Estimated by a model fitted to DFT

Within ML-r2SCAN+rVV10, HoHg(110) (Pm-3m) deposited on Cs(100) (Im-3m) is found to have a work of separation of 0.6 J/m².

Within ML-r2SCAN+rVV10, Zr<sub>3</sub>O(10-11) (R-3c) deposited on Na(110) (Im-3m) is found to have a work of separation of 1.1 J/m².

YGa<sub>2</sub>(10-11) (P6/mmm) deposited on InS(010) (Pnnm) was studied in ML-r2SCAN+rVV10 (remark: this method failed a lab check: work of separation), where its work of separation equals 1.6 J/m².

Within ML-r2SCAN+rVV10, Pnma SrCaSi(100) on Pm-3m BaZrO3(100) is found to have a work of separation of 1.6 J/m².

Fm-3m Pd(111) on P63mc MgTe(10-10) was studied in ML-r2SCAN+rVV10 (remark: this method failed a lab check: work of separation), where its work of separation equals 1.5 J/m².

Im-3m Mo(111) on P63/mcm Sc5Ge3(0001) was studied in ML-r2SCAN+rVV10, where its work of separation equals 4 J/m².

Fd-3m Bi2Ir2O7(111) on Pm-3m NiAl(111) was studied in ML-r2SCAN+rVV10, where its work of separation equals 3.1 J/m².

Fm-3m DyH2(111) on Fm-3m InTe(110) was studied in ML-r2SCAN+rVV10, where its work of separation equals 1.2 J/m².

Within ML-r2SCAN+rVV10, RuAl(110) in contact with TiB(101) (remark: this method has passed no lab check, and failed one on pairs that react) is found to have a work of separation of 4 J/m².

Within ML-r2SCAN+rVV10, CuGaO<sub>2</sub>(01-12) (R-3m) deposited on TiPtSn(100) (F-43m) is found to have a work of separation of 1.5 J/m².

Within ML-r2SCAN+rVV10, CuI(110) (F-43m) deposited on ZnTiO<sub>3</sub>(10-14) (R-3) is found to have a work of separation of 0.4 J/m².

Ag<sub>2</sub>BaS<sub>2</sub>(0001) (P-3m1) deposited on ZrO<sub>2</sub>(110) (Fm-3m) was studied in ML-r2SCAN+rVV10, where its work of separation equals 1 J/m².